Machine-learning estimates, not calculations

* zinc-blende GaAs in F-43m, Cu on Ga's site next to interstitial Fe: ML-estimated HSE06 binding energy (positive if they attract) (Cu_Ga(-1) + Fe_i(+1) → Cu_Ga–Fe_i(0)) 0.8 eV
* monoclinic HZO in Pc, defect pair of the Li interstitial and Na substituting for Zr (Li_i–Na_Zr), alloy with ordered site occupancy: ML-HSE06 binding energy (positive if they attract) (Na_Zr(0) + Li_i(+1) → Na_Zr–Li_i(+1)) 0.49 eV
* wurtzite AlN in P63mc, As on N's site next to Be on Al's site: estimated HSE06 binding energy (positive if they attract) (between neutral defects) 1.89 eV
* tetragonal STO, defect pair of Zr substituting for Ti and C substituting for O (ZrTi–CO): ML-estimated HSE06 binding energy (positive if they attract) (C_O(0) + Zr_Ti(0) → C_O–Zr_Ti(0)) -0.14 eV
* gallium(III) nitride, defect pair of a vacancy on the N sublattice and S substituting for N (VN–SN): ML-predicted HSE06 binding energy (positive if they attract) (S_N(+1) + v_N(+1) → S_N–v_N(+2)) -0.25 eV
* diamond (carbon), defect pair of substitutional B and substitutional Ag (BC–AgC): ML-predicted HSE06 binding energy (positive if they attract) (Fermi level at the conduction band's bottom) -2.91 eV
* 2H-molybdenum disulphide, defect pair of the Ni interstitial and Ge substituting for Mo (Ni_i–Ge_Mo): surrogate HSE06 binding energy (positive if they attract) (Fermi level at the valence band's top) 0.6 eV
* zinc-blende GeSi, defect pair of N substituting for Si and a Ge antisite on the Si site (NSi–GeSi), alloy with ordered site occupancy: ML-predicted HSE06 binding energy (positive if they attract) (Ge_Si(0) + N_Si(-1) → Ge_Si–N_Si(-1)) 0.18 eV
* zircon-type hafnium orthosilicate, defect pair of N substituting for O and C substituting for Si (NO–CSi): surrogate HSE06 binding energy (positive if they attract) (Fermi level at mid-gap) 0.73 eV
* alpha-Al2O3 in R-3c, Hf on Al's site next to Y on Al's site: ML-predicted HSE06 binding energy (positive if they attract) (between neutral defects) 0.5 eV
* monoclinic hafnia in P21/c, defect pair of the K interstitial and a vacancy on the O sublattice (K_i–V_O): estimated HSE06 binding energy (positive if they attract) (v_O(-1) + K_i(0) → v_O–K_i(-1)) 1.53 eV
* CuAu-I ordered As2GaIn, defect pair of the Na interstitial and Sn substituting for In (Na_i–Sn_In), alloy with ordered site occupancy: estimated HSE06 binding energy (positive if they attract) (Sn_In(+1) + Na_i(+1) → Sn_In–Na_i(+2)) -0.35 eV
* magnesia, defect pair of P substituting for O and Al substituting for Mg (PO–AlMg): estimated HSE06 binding energy (positive if they attract) (Al_Mg(+1) + P_O(0) → Al_Mg–P_O(+1)) 0.41 eV
* 3C-silicon carbide, defect pair of Te substituting for Si and S substituting for C (TeSi–SC): surrogate HSE06 binding energy (positive if they attract) (S_C(+2) + Te_Si(+2) + 2 e⁻ → S_C–Te_Si(+2)) -0.82 eV
* silicon, defect pair of the O interstitial and the O interstitial (O_i–O_i): estimated HSE06 binding energy (positive if they attract) (O_i(0) + O_i(0) → O_i–O_i(0)) 0.64 eV
* beta-gallium(III) oxide, defect pair of an O self-interstitial and Sc substituting for Ga (O_i–Sc_Ga): ML-estimated HSE06 binding energy (positive if they attract) (Sc_Ga(0) + O_i(-2) → Sc_Ga–O_i(-2)) 0.88 eV
* monoclinic ZrO2 in P21/c, Sc on Zr's site next to a vacancy of Zr: estimated HSE06 binding energy (positive if they attract) (between neutral defects) -0.2 eV
* monoclinic IGZO in P2/m, defect pair of Sc substituting for Ga and Be substituting for Ga (ScGa–BeGa), alloy with ordered site occupancy: surrogate HSE06 binding energy (positive if they attract) (Fermi level at mid-gap) 0.12 eV
* zinc(II) oxide, defect pair of a vacancy on the Zn sublattice and Cd substituting for Zn (VZn–CdZn): ML-estimated HSE06 binding energy (positive if they attract) (Cd_Zn(0) + v_Zn(0) → Cd_Zn–v_Zn(0)) 0.45 eV
* tungstenite (tungsten disulphide) in P63/mmc, defect pair of Ti substituting for W and O substituting for S (TiW–OS): ML-HSE06 binding energy (positive if they attract) (between neutral defects) 0.41 eV
* β-silicon nitride in P63/m, defect pair of the O interstitial and Be substituting for Si (O_i–Be_Si): estimated HSE06 binding energy (positive if they attract) (Be_Si(0) + O_i(+1) → Be_Si–O_i(+1)) 1.83 eV
* h-boron nitride, defect pair of the Cr interstitial and Fe substituting for B (Cr_i–Fe_B): ML-HSE06 binding energy (positive if they attract) (Fe_B(-1) + Cr_i(0) → Fe_B–Cr_i(-1)) 1.74 eV
* anatase (titania), defect pair of Re substituting for Ti and Ge substituting for Ti (ReTi–GeTi): ML-estimated HSE06 binding energy (positive if they attract) (Ge_Ti(0) + Re_Ti(+2) → Ge_Ti–Re_Ti(+2)) 0.05 eV
* zinc-blende CdTe in F-43m, vacancy of Te next to interstitial Be: ML-predicted HSE06 binding energy (positive if they attract) (v_Te(0) + Be_i(+2) + e⁻ → v_Te–Be_i(+1)) 0.95 eV